{"compound": "cubic BaO", "space_group": "Fm-3m", "system": "migration of the Ba vacancy, ion charge: 2, path: the easiest", "method": "ML-HSE06 on a learned potential's paths", "migration energy [eV]": 1.26}
{"compound": "monoclinic RaIn4Te7", "space_group": "Pc", "system": "migration of the Te vacancy, ion charge: 2, path: the easiest", "method": "ML-r²SCAN+rVV10 on a learned potential's paths", "migration energy [eV]": 0.80}
{"compound": "cubic HgF2", "system": "F_i diffusion, ion charge: -1, path: the easiest", "method": "ML-r²SCAN on a learned potential's paths", "migration energy [eV]": 0.33}
{"compound": "chalcopyrite CdSiP2", "system": "migration of the Cd vacancy, ion charge: 2, path: the easiest", "method": "ML-HSE06 on a learned potential's paths", "migration energy [eV]": 0.74}
{"compound": "tetragonal Lu2Y2C3", "space_group": "I-4", "system": "migration of the C vacancy, path: the easiest", "method": "ML-r²SCAN on a learned potential's paths", "migration energy [eV]": 1.95}
{"compound": "hexagonal MoTe2", "space_group": "P63/mmc", "system": "Te_i diffusion, path: the easiest", "method": "ML-r²SCAN+rVV10 on a learned potential's paths", "migration energy [eV]": 0.29}
{"compound": "orthorhombic Ti4NAs7", "space_group": "I212121", "system": "As_i diffusion, path: the easiest", "method": "ML-r²SCAN on a learned potential's paths", "migration energy [eV]": 0.42}
{"compound": "triclinic Ba3MgTi4Se12", "space_group": "P1", "system": "migration of the Se vacancy, ion charge: -2, path: the easiest", "method": "ML-r²SCAN on a learned potential's paths", "migration energy [eV]": 0.81}
{"compound": "orthorhombic Ba3RuO5", "space_group": "Pnnm", "system": "migration of the O vacancy, path: the easiest", "method": "ML-r²SCAN on a learned potential's paths", "migration energy [eV]": 1.10}
{"compound": "orthorhombic Sr3AgGa", "space_group": "Cmcm", "system": "migration of the Ga vacancy, path: the easiest", "method": "ML-r²SCAN on a learned potential's paths", "migration energy [eV]": 1.29}
{"compound": "monoclinic Ba3BN3", "space_group": "Cc", "system": "Ba_i diffusion, ion charge: 2, path: the easiest", "method": "ML-HSE06 on a learned potential's paths", "migration energy [eV]": 0.31}
{"compound": "monoclinic Gd5O4(SO3)2Cl3", "space_group": "C2/m", "system": "migration of the Cl vacancy, ion charge: -1, path: the easiest", "method": "ML-HSE06 on a learned potential's paths", "migration energy [eV]": 0.71}
{"compound": "Hf5N6", "space_group": "P63/mcm", "system": "N migration by the vacancy mechanism, path: the easiest", "method": "ML-r²SCAN on a learned potential's paths", "migration energy [eV]": 3.11}
{"compound": "orthorhombic NiSn2", "space_group": "Fddd", "system": "migration of the Sn vacancy, path: the easiest", "method": "ML-r²SCAN on a learned potential's paths", "migration energy [eV]": 0.42}
{"compound": "orthorhombic KTaMoSe4", "space_group": "Pmm2", "system": "migration of the Ta vacancy, ion charge: 1, path: the easiest", "method": "ML-r²SCAN+rVV10 on a learned potential's paths", "migration energy [eV]": 1.85}
{"compound": "ScNbO4", "space_group": "P2/c", "system": "Sc migration by the vacancy mechanism, charge: 3, path: the easiest", "method": "ML-HSE06 on a learned potential's paths", "migration energy [eV]": 2.27}
{"compound": "trigonal MgAg2ZnAl", "space_group": "P3m1", "system": "Ag_i diffusion, path: the easiest", "method": "ML-r²SCAN on a learned potential's paths", "migration energy [eV]": 0.25}
{"compound": "tetragonal KH2PO4", "space_group": "I-42d", "system": "migration of the P vacancy, ion charge: 2, path: the easiest", "method": "ML-HSE06 on a learned potential's paths", "migration energy [eV]": 1.45}
{"compound": "rhombohedral ZnTiO3", "space_group": "R-3", "system": "migration of the Zn vacancy, ion charge: 2, path: the easiest", "method": "ML-r²SCAN on a learned potential's paths", "migration energy [eV]": 0.78}
{"compound": "tetragonal SrCa2Ti2O7", "space_group": "I4/mmm", "system": "Sr_i diffusion, ion charge: 2, path: the easiest", "method": "ML-r²SCAN on a learned potential's paths", "migration energy [eV]": 1.11}
{"compound": "triclinic Bi3NbO7", "space_group": "P-1", "system": "migration of the Bi vacancy, ion charge: 2, path: the easiest", "method": "ML-HSE06 on a learned potential's paths", "migration energy [eV]": 1.58}
{"compound": "monoclinic LaY2ScO8", "space_group": "Cm", "system": "migration of the O vacancy, ion charge: -2, path: the easiest", "method": "ML-r²SCAN on a learned potential's paths", "migration energy [eV]": 0.93}
{"compound": "cubic Na3PS4", "space_group": "P-43n", "system": "migration of the Na vacancy, ion charge: 1, path: the easiest", "method": "ML-r²SCAN on a learned potential's paths", "migration energy [eV]": 0.21}
{"compound": "Cu2(PuO3)Br2", "space_group": "Pccn", "system": "Br migration by the vacancy mechanism, charge: -1, path: the easiest", "method": "ML-r²SCAN+rVV10 on a learned potential's paths", "migration energy [eV]": 0.66}
{"compound": "La3VSi3Sn2", "space_group": "C2/c", "system": "Sn migration by the interstitial mechanism, path: the easiest", "method": "ML-r²SCAN on a learned potential's paths", "migration energy [eV]": 0.38}
{"compound": "Ag2MnSiS4", "space_group": "I-42m", "system": "Mn migration by the vacancy mechanism, charge: 1, path: the easiest", "method": "ML-HSE06 on a learned potential's paths", "migration energy [eV]": 0.75}
{"compound": "triclinic PbAl2O4", "space_group": "P1", "system": "migration of the Al vacancy, ion charge: 3, path: the easiest", "method": "ML-r²SCAN on a learned potential's paths", "migration energy [eV]": 1.89}
{"compound": "triclinic La2Si2O7", "space_group": "P-1", "system": "migration of the La vacancy, ion charge: 3, path: the easiest", "method": "ML-HSE06 on a learned potential's paths", "migration energy [eV]": 2.87}
{"compound": "hexagonal BaZnAs", "space_group": "P63/mmc", "system": "As_i diffusion, path: the easiest", "method": "ML-r²SCAN+rVV10 on a learned potential's paths", "migration energy [eV]": 0.53}
{"compound": "triclinic Sc17TiMo3O36", "space_group": "P1", "system": "migration of the Mo vacancy, ion charge: 2, path: the easiest", "method": "ML-r²SCAN on a learned potential's paths", "migration energy [eV]": 2.94}
{"compound": "WCoBe", "space_group": "Imma", "system": "W migration by the vacancy mechanism, path: the easiest", "method": "ML-r²SCAN on a learned potential's paths", "migration energy [eV]": 2.73}
{"compound": "monoclinic K2Ag3AuTe3", "space_group": "C2/m", "system": "Ag_i diffusion, path: the easiest", "method": "ML-r²SCAN on a learned potential's paths", "migration energy [eV]": 0.17}